Estimated by a model fitted to DFT

Formula & Method & Remark & Result \\
\hline
fluorite-structured SrF2 (111)/Al3Sc (111) interface & surrogate r2SCAN+rVV10 & this method failed a lab check: a work of adhesion's change between two substrates & separation work 0.43 J/m^2 \\
ScGe (010)/Er2O2Se (0001) & surrogate r2SCAN+rVV10 & this method failed a lab check: work of separation & ideal work of separation (W_sep) 1.45 J/m^2 \\
V (100)/HfSe3 (10-1) & surrogate r2SCAN+rVV10 & this method failed a lab check: work of separation & ideal work of separation (W_sep) 3.55 J/m^2 \\
Pd (110)/BaTe3 (100) & surrogate r2SCAN+rVV10 & this method failed a lab check: work of separation & ideal work of separation (W_sep) 2.54 J/m^2 \\
Ir2P (100)/SrSnO3 (010) & surrogate r2SCAN+rVV10 & this method failed a lab check: work of separation & ideal work of separation (W_sep) 2.96 J/m^2 \\
TiN (100)/LaRh (010) & surrogate r2SCAN+rVV10 & - & ideal work of separation (W_sep) 1.21 J/m^2 \\
Ir4Si5 (001)/Rb2PtCl6 (111) & surrogate r2SCAN+rVV10 & this method failed a lab check: work of separation & ideal work of separation (W_sep) 1.16 J/m^2 \\
RbNdS2 (10-14)/RbNdSe2 (10-14) & surrogate r2SCAN+rVV10 & - & ideal work of separation (W_sep) 0.95 J/m^2 \\
Gd2BiO2 (101)/LaGa2 (0001) & surrogate r2SCAN+rVV10 & - & ideal work of separation (W_sep) 2 J/m^2 \\
Pmmn Cu3Sn(001) on P42/mmc PtS(101) & surrogate r2SCAN+rVV10 & this method failed a lab check: work of separation & ideal work of separation (W_sep) 1.54 J/m^2 \\
I4/mcm Ta2B(101) on Fm-3m LiF(100) & surrogate r2SCAN+rVV10 & this method failed a lab check: work of separation & ideal work of separation (W_sep) 0.89 J/m^2 \\
Pmc21 ScAlN2(010) [wurtzite (10-10)] on Cmc21 BaMgF4(010) & surrogate r2SCAN+rVV10 & - & ideal work of separation (W_sep) 0.93 J/m^2 \\
Pd (110)/NiO (100) & surrogate r2SCAN+rVV10 & this method failed a lab check: work of separation & ideal work of separation (W_sep) 1.59 J/m^2 \\
R-3m SrSn2As2(0001) on C2/c BiVO4(010) & surrogate r2SCAN+rVV10 & this method failed a lab check: work of separation & ideal work of separation (W_sep) 0.44 J/m^2 \\
Pd (110)/Cr3C2 (100) & surrogate r2SCAN+rVV10 & - & ideal work of separation (W_sep) 4.71 J/m^2 \\
AlN (10-10)/Al2Ge2O7 (100) & surrogate r2SCAN+rVV10 & - & ideal work of separation (W_sep) 2 J/m^2 \\
Nb3Au (100)/CaGeN2 (110) & surrogate r2SCAN+rVV10 & this method failed a lab check: work of separation & ideal work of separation (W_sep) 3.12 J/m^2 \\
NbSe2 (0001)/YbSi2 (11-20) & surrogate r2SCAN+rVV10 & - & ideal work of separation (W_sep) 0.94 J/m^2 \\
Mn3Ga (001)/NiSb2 (010) & surrogate r2SCAN+rVV10 & - & ideal work of separation (W_sep) 2.3 J/m^2 \\
TmAu (100)/AgCl (100) & surrogate r2SCAN+rVV10 & this method failed a lab check: work of separation & ideal work of separation (W_sep) 2.29 J/m^2 \\
cubic perovskite-structured KMgF3 (110)/Hf (0001) interface & surrogate r2SCAN+rVV10 & this method failed a lab check: a work of adhesion's change between two substrates & separation work 0.96 J/m^2 \\
ZrIr3 (110)/SiGe (110) & surrogate r2SCAN+rVV10 & this method failed a lab check: work of separation & ideal work of separation (W_sep) 4.91 J/m^2 \\
HgPo (100)/PtSn (10-10) & surrogate r2SCAN+rVV10 & - & ideal work of separation (W_sep) 1.3 J/m^2 \\
MgB2 (10-11)/Ni (100) & surrogate r2SCAN+rVV10 & - & ideal work of separation (W_sep) 3.81 J/m^2 \\